{"formula": "Ni7Pt5", "sg": "C2/m", "xc": "ML-r2SCAN", "ħω_p,min [eV]": 4.64}